a NbO2.14N0.24/Ga2AsSb gate stack was studied in ML-r²SCAN with hybrid band edges (remark: a learned potential made the glass; this method failed a lab check), where its electron injection barrier equals 0.83 eV.